Properties predicted by machine learning for materials that may not exist (not simulated directly).

At the ML-DFT (r2SCAN) level, a (01-14)-oriented surface of trigonal Rh2ZrS5 (space group P-3m1) (from the bulk band edges) shows a VBM depth below vacuum of 5.7 eV.
At the ML-r2SCAN+rVV10 with HSE06 band edges level, an Ag2F (01-11) [P-3m1]/AlN (10-10) [P63mc] stack (remark: this method failed a lab check) shows an n-type barrier height of 3.7 eV.
According to ML-r2SCAN+rVV10 with HSE06 band edges, K2S (110) [Fm-3m] grown on AlP (110) [F-43m] has a valence band step from AlP to K2S of -1.2 eV.
According to ML-r2SCAN with HSE06's shift, glassy Al0.6Nb0.25B0.15Ox (remark: a learned potential made the glass; this method failed a lab check) has a predicted E_Tauc of 4.4 eV.
At the ML-r2SCAN with HSE06 band edges level, a magnesium-on-gallium substitution (MgGa) in orthorhombic YGaO3 (space group Pnma) (in the growth that favours it most) (remark: further charges may be stable) shows a ΔH_f (E_F = E_VBM + E_g/2) of -0.3 eV.
At the ML-r2SCAN+rVV10 with HSE06 band edges level, SrS (100) [Fm-3m] grown on AgInO2 (01-12) [R-3m] shows a valence band step from AgInO2 to SrS of 0.2 eV.
According to ML-r2SCAN+rVV10, La(001) on N-ended TaN(0001) (tungsten carbide structure) (remark: this method failed a lab check) has a work of separation of 4.5 J/m2.
According to ML-DFT (r2SCAN), monoclinic Rh2GeAs (space group P21/m) has an E_f of -0.6 eV atom⁻¹.
At the ML-r2SCAN+rVV10 level, glassy W–Hf–Se (52 at.% W, 24 at.% Hf and 24 at.% Se) (remark: a learned potential made the glass) shows a volumetric mass density of 13.9 g/cc.
At the ML-DFT (r2SCAN) level, CuGa2F7 (space group P-1) (remark: without LO-TO splitting) shows an ω_max(Γ) of 619 1/cm.
According to ML-r2SCAN+rVV10, a neutral vacancy on the selenium sublattice (VSe) in tetragonal SmHg4SbSe2S2 (space group I4/m) (Se-rich) has a formation energy of 1.7 eV.
According to ML-DFT (r2SCAN), orthorhombic Ba3Ga2LaGe (space group Imm2) has a rigidity modulus of 16 GPa.
At the ML-DFT (r2SCAN) level, orthorhombic Mg4ThS6 (space group Cmcm) shows a r2SCAN high-frequency relative permittivity of 5.8.
According to ML-DFT (r2SCAN), the titanium–zirconium anti-site defect pair in monoclinic TiZrO4 (space group P21) (charge: 0) has an antisite pair formation energy (nearby sites) of 0.1 eV.
At the ML-DFT (r2SCAN) level, glassy B0.39Si0.32Al0.29Ox (remark: a learned potential made the glass) shows a static k value of 4.5.
According to ML-DFT (r2SCAN), monoclinic NdY7Te12 (space group P21/m) has a rigidity modulus of 20 GPa.